Machine-learning estimates for materials that may not exist

InGaAs (In content 50%)/AlP heterostructure on In0.125Ga0.875P(110) by ML-HSE06+SOC (remark: this method failed a lab check) → conduction band offset E_c(AlP) − E_c(In0.5Ga0.5As) 0.2 eV
Ge/Ge0.96875Sn0.03125 on InP(001) by ML-HSE06+SOC (remark: this method failed a lab check) → conduction band offset E_c(Ge0.96875Sn0.03125) − E_c(Ge) 0.0 eV
GaSb/In0.0625Al0.9375As0.625Sb0.375 heterostructure on In0.625Al0.375As(001) by ML-HSE06+SOC (remark: this method failed a lab check) → conduction band offset E_c(In0.0625Al0.9375As0.625Sb0.375) − E_c(GaSb) -0.1 eV
ZnCdS (Zn content 68.75%)/GaAs heterostructure on Si0.5Ge0.5(001) by ML-HSE06+SOC (remark: this method failed a lab check) → conduction band offset E_c(GaAs) − E_c(Zn0.6875Cd0.3125S) 0.1 eV
InGaAs (In content 6.25%)/InP heterostructure on InAs(001) by ML-HSE06+SOC (remark: this method failed a lab check) → conduction band offset E_c(InP) − E_c(In0.0625Ga0.9375As) 0.3 eV
Al0.5625Ga0.4375N/In0.125Al0.75Ga0.125N on GaN(0001) by ML-HSE06+SOC (remark: this method failed a lab check) → conduction band offset E_c(In0.125Al0.75Ga0.125N) − E_c(Al0.5625Ga0.4375N) -0.2 eV
GaAs/In0.0625Al0.75Ga0.1875As0.8125P0.1875 heterostructure on Al0.25Ga0.75As(110) by ML-HSE06+SOC (remark: this method failed a lab check) → conduction band offset E_c(In0.0625Al0.75Ga0.1875As0.8125P0.1875) − E_c(GaAs) 0.2 eV
In0.1875Al0.0625Ga0.75As/GaAsP (P content 62.5%) heterostructure on GaAs(001) by ML-HSE06+SOC (remark: this method failed a lab check) → conduction band offset E_c(GaAs0.375P0.625) − E_c(In0.1875Al0.0625Ga0.75As) 0.4 eV
InAs/Al0.8125Ga0.1875As0.625Sb0.375 heterostructure on GaSb(001) by ML-HSE06+SOC (remark: this method failed a lab check) → conduction band offset E_c(Al0.8125Ga0.1875As0.625Sb0.375) − E_c(InAs) 1.0 eV
In0.375Al0.1875Ga0.4375N/ZnO heterostructure on AlN(0001) by ML-HSE06+SOC (remark: this method failed a lab check) → conduction band offset E_c(ZnO) − E_c(In0.375Al0.1875Ga0.4375N) 0.4 eV
InGaAs (In content 68.75%)/InGaAs (In content 31.25%) heterostructure on AlAs0.5P0.5(001) by ML-HSE06+SOC (remark: this method failed a lab check) → conduction band offset E_c(In0.3125Ga0.6875As) − E_c(In0.6875Ga0.3125As) 0.2 eV
Al0.3125Ga0.6875As0.125Sb0.875/GaSb heterostructure on InP(001) by ML-HSE06+SOC (remark: this method failed a lab check) → conduction band offset E_c(GaSb) − E_c(Al0.3125Ga0.6875As0.125Sb0.875) -0.1 eV